Estimates for ideal, clean interfaces

Mn5Si3-type Ti₅Si₃ (101̄0)/inverse perovskite Ti₃AlN (110) interface | surrogate r2SCAN+rVV10 | separation work 4.7 J m-2
cubic TaN (100)/hexagonal LaSeF (101̄2) interface | surrogate r2SCAN+rVV10 (remark: this method failed a lab check: work of separation) | separation work 1.1 J m-2
cubic IrP₃ (110)/tetragonal BaTiO₃ (110) interface | surrogate r2SCAN+rVV10 | separation work 1.2 J m-2
Tl (0001)/VSi-ended V₃Si (001) | surrogate r2SCAN+rVV10 (remark: this method has passed no lab check, and failed one on pairs that react) | ideal work of separation (W_sep) 1.9 J m-2